Neural-network predictions for known or invented materials:

glassy AsPS (atomic ratio As:P:S = 27:71:2) was studied in ML-r²SCAN (remark: a learned potential made the glass), where its static dielectric constant equals 11.8.

Within ML-r²SCAN+rVV10, C15H10BrClO [P-1] is found to have a hole mass of 7.6 m_e.

Within ML-r²SCAN, quasi-harmonic to first order, Sc4SrSi3 [I4/mcm] is found to have a mean linear thermal expansion at 300 K by r2SCAN of 11.3 10⁻⁶/K.

a film of VP(10-10) [P63/mmc] on ZrMo2(100) [Fd-3m] was studied in ML-r²SCAN+rVV10 (remark: this method failed a lab check), where its work of separation equals 4.02 J/m².

a film of TaB(001) [Cmcm] on K2Te(110) [Fm-3m] was studied in ML-r²SCAN+rVV10 (remark: this method failed a lab check), where its work of separation equals 1.04 J/m².

Within ML-r²SCAN, Ge and Zn on each other's sites in YZnGe3 [Cmmm] (charge: 0) is found to have an energy to exchange two nearby atoms of 0.57 eV.

Within ML-HSE06 on a learned potential's paths, migration of the Ba vacancy in BaSc2(SO3)4 [P-1] (ion charge: 2, path: the easiest) is found to have a migration barrier of 1.19 eV.

GaP/Hg0.125Cd0.875S0.9375Se0.0625 on AlAs(001) was studied in ML-HSE06 + spin-orbit coupling (remark: this method failed a lab check), where its hole barrier from the first layer into the second equals 0.84 eV.

Rb2AgErCl6 [Fm-3m] was studied in ML-r²SCAN+rVV10, where its hole mass equals 1.12 m_e.

The (20-1) surface of Ho2O2(O2) [C2/m] (from the bulk band edges) was studied in ML-r²SCAN (remark: 4f levels left out), where its ionization potential equals 6.02 eV.

Within ML-r²SCAN+rVV10, CaNaSBr [R-3m] is found to have a predicted band gap of 3.85 eV.

Within ML-r²SCAN, a neutral O vacancy in BaCuAs2O7 [P21/c] (O-rich) is found to have a formation energy of 2.00 eV.